# A fitted model's guesses

Crystal; Space group; Case; Theory; Swap energy ΔE_swap for two nearby atoms [eV]
MoN; P4/m, tetragonal; (N_Mo + Mo_N) defect complex, charge: 0; ML-r2SCAN; 7.4